According to ML-r²SCAN+rVV10, La$_{4}$SBrF$_{4}$ (C2/m, #12) has a predicted band gap of 0.00 eV. At the ML-r²SCAN level, Zr$_{4}$Ru$_{5}$Sn (P4/ncc, #130) shows a plasma frequency of 2.85 eV. According to ML-r²SCAN, the (01$\bar{1}$5) facet of Ta$_{2}$B$_{2}$C (R$\bar{3}$m, #166) has a work function of 4.16 eV. According to ML-r²SCAN+rVV10, melt-quenched amorphous gallium-arsenic-sulfur (11 at.% Ga, 24 at.% As and 65 at.% S) (remark: a learned potential made the glass) has a density of 3.02 g/cm³. According to ML-r²SCAN, MgNi$_{2}$S$_{4}$ (P$\bar{1}$, #2) has an energy of formation of -0.69 eV/atom. According to ML-HSE06+SOC, Al0.125Ga0.875Sb/GaSb on GaSb(110) (remark: this method failed a lab check) has an electron barrier from the first layer into the second of -0.08 eV. According to ML-r²SCAN+U, Y4MgCr3Mo3O20 (P-1) (at 300 K) has an isotopically pure lattice thermal conductivity of 4.8 W/(m K). According to ML-r²SCAN+rVV10, the Al(110)/ML SnSe$_{2}$ junction has a unrelaxed work of separation of 5.99 J/m². According to ML-r²SCAN, CsP (P212121) has a mean lattice thermal conductivity with one isotope of each element at 300 K by the Boltzmann equation in r2SCAN of 0.49 W/(m K). According to ML-HSE, a substitutional Mg impurity at the Si site in stillwellite-type LaSiBO$_{5}$ (P3$_{1}$, #144) (remark: further charges may be stable) has a transition level above valence band (0/-1) of 1.10 eV. According to ML-r²SCAN with HSE06 band edges, In vacancy in In2Sn2O7 (C2/m) (remark: further charges may be stable) has a transition level above valence band (+1/0) of 1.65 eV. According to ML-r²SCAN+rVV10, TeS$_{2}$ (C2, #5) (remark: without LO-TO splitting) has a top optical phonon of 393 cm-1. At the ML-r²SCAN+rVV10 level, amorphous Ta48P6Se26Te20 (remark: a learned potential made the glass) shows a Young's modulus of 65 GPa. At the ML model of a dielectric-dependent hybrid+SOC level, KTa0.5Nb0.5O3/KTa0.25Nb0.75O3 on LaScO3(001) (remark: this method failed a lab check) shows a hole barrier from the first layer into the second of -0.03 eV. According to ML-r²SCAN, Sr2PdTiO6 (R-3) (remark: without LO-TO splitting) has a top optical phonon of 794 cm-1. According to ML-r²SCAN, Zr$_{3}$Co$_{3}$PdAs$_{4}$ (I$\bar{4}$2m, #121) has a bulk modulus of 147 GPa. At the ML-r²SCAN level, Mo17FeSi36 (P4/mmm) shows a bulk modulus of 221 GPa. At the ML-r²SCAN level, the (111) facet of Li$_{8}$BaAl$_{4}$ (I4/mmm, #139) shows a work function of 2.86 eV. According to ML-r²SCAN+rVV10, melt-quenched amorphous germanium-arsenic-selenium (35 at.% Ge, 28 at.% As and 37 at.% Se) (remark: a learned potential made the glass) has a formation energy of -0.05 eV/atom. At the ML-r²SCAN level, Ta$_{3}$Ge (Pm$\bar{3}$m, #221) shows a plasma frequency of 4.86 eV. At the ML-r²SCAN+rVV10 level, the (201) surface of Nb2VSe6 (C2/m) shows a surface energy of 0.24 J/m2. According to ML-r²SCAN, Tb on c-BN(110) has an interface energy of 1.08 J/m². At the ML-r²SCAN+rVV10 level, ScRh$_{3}$(100) [Pm$\bar{3}$m] on top of TiSi$_{2}$(001) [Cmcm], coincidence cell 2 (remark: this method failed a lab check) shows a work of separation of 5.31 J/m². At the ML-r²SCAN level, V$_{2}$TiGe (Ama2, #40) shows a bulk modulus of 153 GPa.